Predictions of a model fitted to DFT for materials that may not exist (not simulated directly):

Calculations on N on S's site in SiS2 (P21/c) with ML-HSE06 hybrid DFT (remark: further charges may be stable) yield a (0/-) thermodynamic transition level above the valence band edge of 1.23 eV.
Calculations on N on S's site in HfS2 (R-3m) with ML-r2SCAN+rVV10 with HSE06 band edges (remark: further charges may be stable) yield a (0/-) thermodynamic transition level above the valence band edge of 0.03 eV.
With ML-r2SCAN meta-GGA, we obtain for Ag on B's site in B (Fd-3m) (remark: further charges may be stable) a (0/-) thermodynamic transition level above the valence band edge of 1.46 eV.
Calculations on Mn on Se's site in CaMnHf2Se6 (P-1) with ML-DD-RSH-CAM (remark: further charges may be stable) yield a (0/-) thermodynamic transition level above the valence band edge of 1.64 eV.
With ML-HSE06 hybrid DFT, we obtain for Li at the Zn position in Zn<sub>3</sub>BeTe<sub>4</sub> (P-43m) (remark: further charges may be stable) a (0/-) thermodynamic transition level above the valence band edge of 0.08 eV.
With ML-HSE06 hybrid DFT, we obtain for a Mg self-interstitial in Rb<sub>2</sub>MgH<sub>4</sub> (Pnma) (remark: further charges may be stable) a (0/-) thermodynamic transition level above the valence band edge of 4.53 eV.
With ML-DD-RSH-CAM, we obtain for an interstitial H atom in Mg<sub>2</sub>V<sub>2</sub>O<sub>7</sub> (P-1) (remark: further charges may be stable) a (0/-) thermodynamic transition level above the valence band edge of 4.31 eV.
With ML-HSE06 hybrid DFT, we obtain for La at the Ba position in BaSc<sub>2</sub>Si<sub>3</sub>O<sub>10</sub> (P2<sub>1</sub>/m) (remark: further charges may be stable) a (0/-) thermodynamic transition level above the valence band edge of 6.19 eV.
With ML-r2SCAN+rVV10 with HSE06 band edges, we obtain for a selenium antisite on the antimony site (Se(Sb)) in LuSb3Se6 (P2_1/c, #14) (remark: further charges may be stable) a (0/-) thermodynamic transition level above the valence band edge of 0.54 eV.
With ML-DD-RSH-CAM, we obtain for N at the O position in ZnInAlO<sub>4</sub> (Cmcm) (remark: further charges may be stable) a (0/-) thermodynamic transition level above the valence band edge of 2.54 eV.
With ML-r2SCAN with HSE06 band edges, we obtain for Cd vacancy in Mn9Zn2CdS12 (Pnma) (remark: further charges may be stable) a (0/-) thermodynamic transition level above the valence band edge of 0.71 eV.
Calculations on Cu on Mn's site in Cu2MnGeTe4 (I-42m) with ML-r2SCAN with HSE06 band edges (remark: further charges may be stable) yield a (0/-) thermodynamic transition level above the valence band edge of 0.07 eV.
With ML-r2SCAN+rVV10 with HSE06 band edges, we obtain for a Th vacancy in CrThS<sub>3</sub> (Pnma) (remark: further charges may be stable) a (0/-) thermodynamic transition level above the valence band edge of 0.39 eV.
Calculations on Mg on Ga's site in InGaO3 (R-3) with ML-r2SCAN with HSE06 band edges (remark: further charges may be stable) yield a (0/-) thermodynamic transition level above the valence band edge of 0.96 eV.
With ML-r2SCAN with HSE06 band edges, we obtain for Te on P's site in Cs18Te3P2Se3 (I4mm) (remark: further charges may be stable) a (0/-) thermodynamic transition level above the valence band edge of 1.47 eV.
With ML-r2SCAN meta-GGA, we obtain for F on S's site in HfP2S6 (P42/m) (remark: further charges may be stable) a (0/-) thermodynamic transition level above the valence band edge of 1.53 eV.
With ML-r2SCAN+rVV10 with HSE06 band edges, we obtain for a Mo vacancy in MoSeS (P-3m1) (remark: further charges may be stable) a (0/-) thermodynamic transition level above the valence band edge of 0.39 eV.
With ML-HSE06 hybrid DFT, we obtain for an As antisite on the Mn site in KMn<sub>4</sub>BeAs<sub>4</sub> (Immm) (remark: further charges may be stable) a (0/-) thermodynamic transition level above the valence band edge of 0.91 eV.
Calculations on N at the O position in Ag<sub>2</sub>GeO<sub>3</sub> (P2<sub>1</sub>2<sub>1</sub>2<sub>1</sub>) with ML-HSE06 hybrid DFT (remark: further charges may be stable) yield a (0/-) thermodynamic transition level above the valence band edge of 0.98 eV.
With ML-r2SCAN with HSE06 band edges, we obtain for Al at the Hf position in HfZr<sub>3</sub>O<sub>8</sub> (P1) (remark: further charges may be stable) a (0/-) thermodynamic transition level above the valence band edge of 1.09 eV.
With ML-DD-RSH-CAM, we obtain for W on Ta's site in Na3TaO4 (C2/c) (remark: further charges may be stable) a (0/-) thermodynamic transition level above the valence band edge of 6.62 eV.
Calculations on interstitial As in LaCdAsTe (P-3m1) with ML-r2SCAN+rVV10 with HSE06 band edges (remark: further charges may be stable) yield a (0/-) thermodynamic transition level above the valence band edge of 0.68 eV.
With ML-r2SCAN with HSE06 band edges, we obtain for Ag on Hg's site in AgHg2GaS4 (I-4) (remark: further charges may be stable) a (0/-) thermodynamic transition level above the valence band edge of 0.18 eV.
With ML-r2SCAN with HSE06 band edges, we obtain for Li at the Mo position in Zn<sub>3</sub>MoO<sub>6</sub> (P1) (remark: further charges may be stable) a (0/-) thermodynamic transition level above the valence band edge of 1.40 eV.
With ML-HSE06 hybrid DFT, we obtain for substitutional titanium on the bromine site in C9H4BrNS3 (C2/c) (remark: further charges may be stable) a (0/-) thermodynamic transition level above the valence band edge of 2.35 eV.
Calculations on Eu on La's site in Mg2LaAg5S6 (C2/m) with ML-r2SCAN with HSE06 band edges (remark: further charges may be stable) yield a (0/-) thermodynamic transition level above the valence band edge of 0.87 eV.
Calculations on Mn at the Te position in Cu<sub>10</sub>Te<sub>4</sub>S<sub>13</sub> (Cm) with ML-DD-RSH-CAM (remark: further charges may be stable) yield a (0/-) thermodynamic transition level above the valence band edge of 0.48 eV.
Calculations on N at the S position in HgS (P3<sub>2</sub>21) with ML-r2SCAN+rVV10 with HSE06 band edges (remark: further charges may be stable) yield a (0/-) thermodynamic transition level above the valence band edge of 1.10 eV.
Calculations on Co on Si's site in SiC (F-43m) with ML-r2SCAN with HSE06 band edges (remark: further charges may be stable) yield a (0/-) thermodynamic transition level above the valence band edge of 1.77 eV.
With ML-r2SCAN with HSE06 band edges, we obtain for an O self-interstitial in CaHf<sub>2</sub>O<sub>5</sub> (Cmcm) (remark: further charges may be stable) a (0/-) thermodynamic transition level above the valence band edge of 2.52 eV.
Calculations on an O vacancy in KLaTi<sub>2</sub>O<sub>6</sub> (C2/c) with ML-PBE0 (remark: further charges may be stable) yield a (0/-) thermodynamic transition level above the valence band edge of 5.51 eV.
With ML-HSE06 hybrid DFT, we obtain for Fe at the Ca position in orthorhombic Ca<sub>2</sub>Sn (remark: further charges may be stable) a (0/-) thermodynamic transition level above the valence band edge of 0.27 eV.